Estimated by a model fitted to DFT

low quartz (SiO2), one Ag atom in place of a host Si atom directly beside a single Sr atom replacing Si | ML-predicted HSE06 (remark: shallow levels aren't counted) | distance of the +1/0 level below the conduction band: 6.42 eV